CoNi₂O₄ (Imma, no. 74), (110)-oriented surface; ML-r2SCAN; ionization energy: 5.2 eV
F₃ISbTl (P1̄, no. 2), (111)-oriented surface; ML-r2SCAN+rVV10; ionization energy: 6.0 eV